Machine-learning estimates, not calculations

Compound	Functional	Remark	Result
tetragonal Sr$_{2}$TiO$_{4}$ (001)/cubic SrZrO$_{3}$ (110)	ML-estimated r²SCAN+rVV10	-	work of interfacial separation 1 J m⁻²
trigonal Ta$_{2}$C (01$\bar{1}$1)/rhombohedral Al$_{4}$C$_{3}$ (0001)	ML-estimated r²SCAN+rVV10	this method failed a lab check: work of separation	work of interfacial separation 2 J m⁻²
tetragonal Mo$_{2}$N (001)/orthorhombic BeSiN$_{2}$ (100)	ML-estimated r²SCAN+rVV10	this method failed a lab check: work of separation	work of interfacial separation 2.5 J m⁻²
trigonal Ti$_{2}$O (01$\bar{1}$1)/tetragonal AgInS$_{2}$ (110)	ML-estimated r²SCAN+rVV10	this method failed a lab check: work of separation	work of interfacial separation 2.2 J m⁻²
Nb(110) on Nb-ended NbB2(0001) (aluminium diboride structure)	ML-estimated r²SCAN+rVV10	this method has passed no lab check, and failed one on pairs that react	work of separation (WoS) 5.2 J m⁻²
MAX-phase Ti$_{2}$GaN (0001)/anti-ThCr2Si2-type Gd$_{2}$BiO$_{2}$ (103)	ML-estimated r²SCAN+rVV10	-	work of interfacial separation 3.2 J m⁻²
tetragonal Mo$_{2}$N (001)/cubic LaH$_{2}$ (110)	ML-estimated r²SCAN+rVV10	-	work of interfacial separation 1.7 J m⁻²
hexagonal Hf (10$\bar{1}$0)/NaCl-type TbTe (100)	ML-estimated r²SCAN+rVV10	-	work of interfacial separation 1.8 J m⁻²